## amorphous Zr0.8Nd0.2O1.9 on 4H-SiC
ML-r²SCAN with hybrid band edges results
remark: a learned potential made the glass; this method failed a lab check; 4f levels left out
electron barrier: 0.29 eV

## amorphous Al2Ba2O5 on monolayer MoS2
ML-r²SCAN with hybrid band edges results
remark: a learned potential made the glass; this method failed a lab check
electron barrier: 3.44 eV

## 4H-SiC/a-Zn0.8Ti0.2O1.2 interface
ML-r²SCAN with hybrid band edges results
remark: a learned potential made the glass; this method failed a lab check
electron barrier: -1.15 eV

## 1L WSe2/a-Tb0.7P0.3O1.1N0.47 interface
ML-r²SCAN with hybrid band edges results
remark: a learned potential made the glass; this method failed a lab check; 4f levels left out
electron barrier: 2.40 eV